ordered W0.5Mo0.5SeS in P-6m2, no. 187, N_Se, in the growth that favours it most by ML-r2SCAN+rVV10 with HSE06 band edges (remark: further charges may be stable) → formation energy with the Fermi level at midgap 1.15 eV
Co(0001)/Sr-terminated SrSnO3(010) by ML-r2SCAN+rVV10 (remark: this method failed a lab check) → ideal work of separation (W_sep) 1.07 J m⁻²
TaMn2Cu12Mo (100) in Fm-3m, no. 225 by ML-RPBE → adsorption energy of atomic hydrogen at the GGA-RPBE level -0.45 eV
Ni(111) on SrF2(111) (fluorite structure) by ML-r2SCAN+rVV10 (remark: this method failed a lab check) → ideal work of separation (W_sep) 0.55 J m⁻²